Crystal & Space group & Functional & max. plasma freq. [eV] \\
\hline
RhRu₈In₃Y₁₂ & I4̄m2, no. 119 & ML-r2SCAN meta-GGA & 3.49 \\
GaNi₂Ca & R3̄m, no. 166 & ML-r2SCAN meta-GGA & 6.30 \\
Co₅Si₂NiIr₃W₉ & P4̄m2, no. 115 & ML-r2SCAN meta-GGA & 3.43 \\
Co₇Zn & P4/mmm, no. 123 & ML-r2SCAN meta-GGA & 6.26 \\
N₂Ir₃CuSi₄ & R3̄m, no. 166 & ML-r2SCAN meta-GGA & 5.26 \\
Sn₅Zr₃Ge₄CS & I4̄m2, no. 119 & ML-r2SCAN meta-GGA & 3.31 \\
ScRhFePt & Pmmm & ML-r2SCAN meta-GGA & 4.95 \\
La₃ZnCu₂As₃Ir₉ & P6/mmm, no. 191 & ML-r2SCAN meta-GGA & 4.10 \\
Al₄InCo₅ & P4/mmm, no. 123 & ML-r2SCAN meta-GGA & 3.77 \\
PdCo₂S₄ & C2/m, no. 12 & ML-r2SCAN meta-GGA & 3.43 \\
Np₆Li₄NO₃F₅ & P1, no. 1 & ML-r2SCAN meta-GGA & 0.94 \\
RhFeCoS₄ & P4₁22, no. 91 & ML-r2SCAN meta-GGA & 0.95 \\
Ir3Cu2 & R-3m & ML-r2SCAN meta-GGA & 7.55 \\
Sc₄SbNiSe₂ & P2/m, no. 10 & ML-r2SCAN meta-GGA & 2.73 \\
AgCo₂Sc₄ & R3̄m, no. 166 & ML-r2SCAN meta-GGA & 3.20 \\
Sr₃Sb & Pnma, no. 62 & ML-r2SCAN+rVV10 & 0.95 \\